Properties predicted by machine learning for possibly hypothetical materials

monoclinic NaMgBO3 in C2/m; ML-r2SCAN; static dielectric constant: 7.4
TeAsO4 in P21/m, (011) surface, from the bulk band edges; ML-r²SCAN+rVV10; ionization energy: 6.77 eV
tetragonal HfRhAl5 in P4/mmm; ML-r2SCAN; formation energy: -0.63 eV/atom
bilayer TiTaS4; ML-r²SCAN+rVV10 (remark: this method failed a lab check); work of separation: 0.339 J/m²
cubic Fe2Co2AsPRh2 in F-43m; ML-HSE06+D3; predicted band gap: 0.00 eV
monoclinic Ca6Ag2Sn7 in C2/m, (001) slab; ML-PBEsol; work function: 3.76 eV
triclinic In2Ti3S6 in P-1; ML-HSE06; predicted band gap: 0.29 eV
Fm-3m HoN(100) on Pm-3m BaSnO3(100); ML-r²SCAN+rVV10 with HSE06 band edges (remark: 4f levels left out); valence offset (film less substrate): 2.30 eV
orthorhombic zinc tin nitride in Pna21, (100) slab, from the bulk band edges; ML-HSE06; ionization energy: 6.09 eV
rhombohedral ZrTi3N4 in R-3m; ML-PBEsol; shear modulus: 186 GPa
tetragonal magnesium silicon arsenide in I-42d, tantalum-for-arsenic substitution; an ML model of the study of a defect (r²SCAN, against HSE06's band edges) (remark: further charges may be stable); defect's formation energy in mid-gap, under the growth that favours it: 4.36 eV
cubic Sc3S4 in Fd-3m, (110) slab; ML-r2SCAN; work function: 3.80 eV
rhombohedral sodium lanthanum titanate in R3, titanium vacancy defect, at the chemical potential limit most favorable to the defect; ML-r²SCAN with HSE06 band edges (remark: further charges may be stable); formation energy with Fermi level in mid gap: 2.69 eV
Y2Si2O7 in C2/m, P on O's site, in the growth that favours it most; ML-r²SCAN with HSE06 band edges (remark: further charges may be stable); formation energy with Fermi level in mid gap: 3.38 eV
glassy In0.7Sn0.19Al0.11Ox; ML-r²SCAN+rVV10 (remark: a learned potential made the glass); Young's modulus: 114 GPa
VRh3 contact on GaP(001); ML-r2SCAN; interface energy: 0.17 J/m²
monoclinic BaP3 in C2/m, carbon-for-phosphorus substitution; ML-HSE06 (remark: further charges may be stable); transition level above valence band (0/-1): 0.78 eV
orthorhombic Sc6Cu5Y in Cmmm; ML-r2SCAN; bulk modulus: 81 GPa
Ta4Au2CN in P-3m1; ML-r2SCAN; bulk modulus: 236 GPa
Ru in P63/mmc, dilute Pt solute; ML-r2SCAN; heat of solution from its element: 0.10 eV
Ti2AlN contact on ZnSe(001); ML-r2SCAN; interface energy: -0.95 J/m²
ZrI2 in Pmn21, (010) surface; ML-r²SCAN+rVV10; surface energy: 0.15 J/m2
monoclinic Y3ScVZn7 in C2; ML-r2SCAN; formation energy: -0.33 eV/atom
rhombohedral La3Hf6Cu4Ni3Rh in R3; ML-r2SCAN; phonon-limited resistivity at 300 K: 104 μΩ cm
amorphous Ca44Zr23Pd21Ti12; ML-r2SCAN (remark: a learned potential made the glass); formation energy: -0.08 eV/atom
Pt in Fm-3m, dilute Mn solute; ML-r2SCAN; heat of solution from its element: -2.15 eV
AuGa2 contact on ZnO(000-1); ML-r2SCAN; interface energy: 0.69 J/m²
SbMoO5 in Cm; ML-r²SCAN+U (remark: without LO-TO splitting); highest zone-center phonon frequency: 901 cm-1
SiC(110) [F-43m]/Co3O4(110) [Fd-3m] stack; ML-r²SCAN+rVV10 (remark: this method failed a lab check); work of separation: 3.03 J/m²
orthorhombic Sm2BeO4 in Pna21; ML-PBEsol; bulk modulus: 142 GPa
monoclinic Sr2CaCu3Ge6O18 in P21/c; ML-r2SCAN; mean electron effective mass: 15.4 m_e
glassy TiHfOx (Ti:Hf = 53:47); ML-r²SCAN+rVV10 (remark: a learned potential made the glass); formation energy: -3.51 eV/atom